Rb3AuGe4 (Pmmn), Sb on Ge's site, in the growth that favours it most | ML-r2SCAN with HSE06 band edges (remark: further charges may be stable) | formation energy for E<sub>F</sub> in the middle of the band gap 0.45 eV
zircon-type TbPO<sub>4</sub>, F<sub>O</sub> defect, in the growth that favours it most | ML-r2SCAN with HSE06 band edges (remark: further charges may be stable) | formation energy for E<sub>F</sub> in the middle of the band gap 1.47 eV
ordered SrHf<sub>0.75</sub>Ti<sub>0.25</sub>O<sub>3</sub> (#107), Ti<sub>Sr</sub> defect | an ML model of the study of a defect (r2SCAN, against HSE06's band edges, with one trapped carrier's self-interaction removed) (remark: further charges may be stable) | defect formation energy E<sub>f</sub> (E<sub>F</sub> at midgap, most favorable chemical potentials) -1.10 eV
C<sub>29</sub>H<sub>29</sub>NO<sub>8</sub>S<sub>2</sub> (#1), C<sub>S</sub> defect, in the growth that favours it most | ML-r2SCAN with HSE06 band edges (remark: further charges may be stable) | formation energy for E<sub>F</sub> in the middle of the band gap 1.66 eV
ordered Cd<sub>0.2</sub>Zn<sub>0.8</sub>Te (#156), Sb<sub>Te</sub> defect | an ML model of the study of a defect (r2SCAN+rVV10, against HSE06's band edges, with one trapped carrier's self-interaction removed) (remark: further charges may be stable) | defect formation energy E<sub>f</sub> (E<sub>F</sub> at midgap, most favorable chemical potentials) 0.34 eV
SrCo<sub>2</sub>O<sub>2</sub> (#141), Co<sub>Sr</sub> defect, in the growth that favours it most | ML-r2SCAN with HSE06 band edges (remark: further charges may be stable) | formation energy for E<sub>F</sub> in the middle of the band gap 1.86 eV
Ca<sub>2</sub>MgIn<sub>6</sub>Ge<sub>3</sub>S<sub>3</sub>O<sub>3</sub> (#31), Ir<sub>In</sub> defect, in the growth that favours it most | ML-r2SCAN+rVV10 with HSE06 band edges (remark: further charges may be stable) | formation energy for E<sub>F</sub> in the middle of the band gap 2.93 eV
Al<sub>2</sub>CS (#122), F<sub>S</sub> defect | an ML model of the study of a defect (r2SCAN, against HSE06's band edges, with one trapped carrier's self-interaction removed) (remark: further charges may be stable) | defect formation energy E<sub>f</sub> (E<sub>F</sub> at midgap, most favorable chemical potentials) 0.78 eV
paralstonite Ba<sub>0.5</sub>Ca<sub>0.5</sub>CO<sub>3</sub>, La<sub>Ca</sub> defect, in the growth that favours it most | ML-r2SCAN with HSE06 band edges (remark: further charges may be stable) | formation energy for E<sub>F</sub> in the middle of the band gap 0.26 eV
SrLaAgP6O18 (P4/nmm), N on O's site, in the growth that favours it most | ML-r2SCAN with HSE06 band edges (remark: further charges may be stable) | formation energy for E<sub>F</sub> in the middle of the band gap 1.47 eV
Sc3AlTe6 (Cmc21), interstitial Sc, in the growth that favours it most | ML-r2SCAN+rVV10 with HSE06 band edges (remark: further charges may be stable) | formation energy for E<sub>F</sub> in the middle of the band gap 1.62 eV
CsRb<sub>2</sub>TlNd<sub>4</sub>Te<sub>8</sub> (#12), V<sub>Te</sub> defect, in the growth that favours it most | ML-r2SCAN+rVV10 with HSE06 band edges (remark: further charges may be stable) | formation energy for E<sub>F</sub> in the middle of the band gap 2.45 eV